Estimates, from a fitted model

Columns: ML-estimated enthalpy of formation [eV/atom]; ML-estimated melting temperature T_m [kelvins]
Ca0.54Y0.24F2.46 -3.60, 920
Fe4CO4 -1.31, 1442
EuCd2 -0.37, 1002
Ir4Te3 -0.05, 1600
Cu5Pd2 -0.10, 1284
NbAlCu -0.32, 1568
SnH 0.15, 410
Li4SiO4 -2.69, 1456